Within ML-r2SCAN with HSE06's shift, glassy Al<sub>20.3</sub>Ga<sub>13.4</sub>Si<sub>9.5</sub>O<sub>31.2</sub>N<sub>25.6</sub> (remark: a learned potential made the glass; this method failed a lab check) is found to have a predicted Tauc gap of 3.99 eV.
the MgSSe<sub>3</sub>Sn<sub>2</sub>Sr (100) surface [P2<sub>1</sub>] was studied in ML-r2SCAN meta-GGA, where its surface energy equals 0.25 J/m².
A neutral potassium-site vacancy in Br<sub>5</sub>KSe<sub>2</sub> [I4/mcm] (K-rich conditions) was studied in ML-r2SCAN+rVV10, where its formation energy equals 4.84 eV.
Within ML-r2SCAN+rVV10, the As<sub>2</sub>BeO<sub>6</sub> (10-11) surface [P-31m] is found to have an ionization potential of 8.08 eV.
A tungsten-on-arsenic substitution in ordered CdSiAs<sub>0.5</sub>P<sub>1.5</sub> [C2] was studied in ML-HSE06 hybrid DFT (remark: further charges may be stable), where its transition level above valence band (0/-1) equals 1.25 eV.
A lithium-site vacancy in Li<sub>2</sub>Mo<sub>2</sub>O<sub>7</sub> [P-1] was studied in ML-HSE06 hybrid DFT (remark: further charges may be stable), where its transition level above valence band (+1/0) equals 1.04 eV.
A bromine-on-selenium substitution in ordered KNaSe<sub>0.875</sub>S<sub>0.125</sub> [C2] (in the growth regime where the defect forms most readily) was studied in ML-r2SCAN with HSE06 band edges (remark: further charges may be stable), where its formation energy with Fermi level in mid gap equals -0.51 eV.
a bismuth(0001)/PdCoO<sub>2</sub>(01−12) stack was studied in ML-r2SCAN+rVV10 (remark: this method failed a lab check), where its work of separation equals 0.84 J/m².
Within ML-r2SCAN meta-GGA, the Pt<sub>3</sub>Zn/gallium arsenide (001) metal-semiconductor junction is found to have an interface energy of 0.25 J/m².
C<sub>2</sub>SeTa<sub>2</sub>Zr [R-3m] was studied in ML-r2SCAN meta-GGA, where its shear modulus equals 123 GPa.
Within ML-r2SCAN+rVV10, CdGe<sub>2</sub>La [Fm-3m] is found to have a formation energy of -0.42 eV per atom.
Within ML-r2SCAN+rVV10 with HSE06 band edges, monolayer α-In2Se3 (tetrahedral In down) on Fe(110) (remark: this method failed a lab check) is found to have an electron barrier of 0.36 eV.
Cu8Ga7PuO16 [P1] was studied in ML-HSE06 hybrid DFT, where its predicted band gap equals 1.16 eV.
Ag<sub>2</sub>CrSi [I4/mmm] was studied in ML-r2SCAN meta-GGA, where its plasma frequency equals 4.03 eV.
Within ML-r2SCAN+rVV10 with HSE06 band edges, the tantalum(110) (Im-3m)/magnesium bromide (0001) (P-3m1) interface (remark: this method failed a lab check) is found to have an electron barrier of 1.31 eV.
Within ML-r2SCAN+rVV10 with HSE06 band edges, the nickel antimonide (0001) (P6<sub>3</sub>/mmc)/antimony selenide (100) (Pnma) interface (remark: this method failed a lab check) is found to have an electron barrier of 0.59 eV.
Within ML-r2SCAN+U, O<sub>16</sub>SeTeU<sub>6</sub> [Cmcm] is found to have a hole mass of 4.2 m_e.
Ge<sub>8</sub>RhSc<sub>4</sub> [Pmm2] was studied in ML-r2SCAN meta-GGA, where its plasma frequency equals 3.98 eV.
Ag<sub>3</sub>CuF<sub>6</sub> [R-3] was studied in ML-HSE06 hybrid DFT, where its predicted band gap equals 1.39 eV.
Within ML-B3LYP, NaScZr15O32 [Pmm2] is found to have a static dielectric constant of 27.8.
Sr3Mg7Pd4 [C2/m] was studied in ML-r2SCAN meta-GGA, where its plasma frequency equals 3.93 eV.
a titanium nitride (001)/tin dioxide (100) stack was studied in ML-r2SCAN+rVV10 with HSE06 band edges, where its electron barrier equals -0.66 eV.
amorphous N35Hf30Zr25Si10 oxide was studied in ML-r2SCAN+rVV10 (remark: a learned potential made the glass), where its Young's modulus equals 93 GPa.
glassy Mg<sub>22.2</sub>Si<sub>20.5</sub>O<sub>45.2</sub>N<sub>12</sub> was studied in ML-r2SCAN meta-GGA (remark: a learned potential made the glass), where its predicted gap with tail states equals 3.37 eV.
Within ML-r2SCAN meta-GGA, Ir<sub>2</sub>La<sub>4</sub>Ru [C2/m] is found to have a formation energy of -0.58 eV per atom.
Within ML-r2SCAN meta-GGA, Hf3TaRu4 [Pm] is found to have a bulk modulus of 213 GPa.
O<sub>5</sub>SiTiZn [Cc] was studied in ML-r2SCAN meta-GGA (remark: without LO-TO splitting), where its highest zone-center phonon frequency equals 1014 cm⁻¹.
Within ML-r2SCAN meta-GGA, the LaLiS<sub>2</sub> (10-14) surface [R-3m] is found to have a surface energy of 0.40 J/m².
C<sub>4</sub>H<sub>8</sub>AgTaO<sub>4</sub>S<sub>2</sub> [P2<sub>1</sub>/c] was studied in ML-HSE06 hybrid DFT, where its predicted band gap equals 3.62 eV.
melt-quenched amorphous Fe-Ni-Zr-W (11 at.% Ni, 9 at.% Zr and 8 at.% W, balance Fe) was studied in ML-r2SCAN meta-GGA (remark: a learned potential made the glass), where its density equals 8.84 g/cm³.
the MnO<sub>10</sub>Zr<sub>4</sub> (211) surface [I4<sub>1</sub>/a] was studied in an ML model of the study of adsorption in HSE06+D4 (starting from r2SCAN's structures), where its adsorption energy of NH3 by HSE06+D4 equals -1.71 eV.
Within ML-r2SCAN+U and HSE06, Tl2CrMoF8 [Pnma] is found to have a static dielectric constant of 12.2.